# A fitted model's guesses for materials that may not exist

Task: estimate the ML-r2SCAN meta-GGA result for Sc₈PdZn₂ in C2/m.
Answer: shear modulus 32.8 GPa

Q: What does ML-r2SCAN meta-GGA give for ZrSc₄V₂N₆ in P6₃/mcm?
A: The shear modulus is 154 GPa.